Values estimated by a neural network for known or invented materials (not first-principles results).

bcc Li(110)/orthorhombic BaAu2P4(001) contact; ML-r2SCAN+rVV10 with HSE06 band edges (remark: this method failed a lab check); p-type Schottky barrier height 0.53 eV
Fm-3m Pt(100) on R-3m Sr2NI(10-14); ML-r2SCAN+rVV10 with HSE06 band edges (remark: this method failed a lab check); p-type Schottky barrier height 1.27 eV
cubic ScAs(100)/hexagonal AgCoO2(10-10) contact; ML-r2SCAN+rVV10 with HSE06 band edges (remark: this method failed a lab check); p-type Schottky barrier height 1.82 eV
rhombohedral MoB2(10-14)/trigonal AgScSe2(0001) contact; ML-r2SCAN+rVV10 with HSE06 band edges (remark: this method failed a lab check); p-type Schottky barrier height 0.49 eV
rhombohedral Bi3Se4(0001)/cubic BaO(100) contact; ML-r2SCAN+rVV10 with HSE06 band edges (remark: this method failed a lab check); p-type Schottky barrier height 0.64 eV
P63/mmc Ru(10-11) on P4/nmm LaSF(001); ML-r2SCAN+rVV10 with HSE06 band edges (remark: this method failed a lab check); p-type Schottky barrier height 2.43 eV
cubic TiIr3(100)/orthorhombic Sc2Te3(001) contact; ML-r2SCAN+rVV10 with HSE06 band edges (remark: this method failed a lab check); p-type Schottky barrier height 0.12 eV
cubic TiW(110) [bcc (110)]/M'-GdTaO4(001) contact, coincidence cell 3; ML-r2SCAN+rVV10 with HSE06 band edges (remark: this method failed a lab check; 4f levels left out); p-type Schottky barrier height 4.37 eV
cubic FeNi3(110)/hexagonal ZnO(10-10) contact; ML-r2SCAN+rVV10 with HSE06 band edges (remark: this method failed a lab check); p-type Schottky barrier height 2.33 eV
P-421c Pd4S(110) on P21/c ZrO2(110); ML-r2SCAN+rVV10 with HSE06 band edges (remark: this method failed a lab check); p-type Schottky barrier height 2.98 eV
P-3m1 Sb2Te(0001) on P63mc AlN(0001)A, fit 2; ML-r2SCAN+rVV10 with HSE06 band edges (remark: this method failed a lab check); p-type Schottky barrier height 3.34 eV
Heusler Co2FeSi(110)/tetragonal SmSF(001) contact; ML-r2SCAN+rVV10 with HSE06 band edges (remark: this method failed a lab check; 4f levels left out); p-type Schottky barrier height 2.22 eV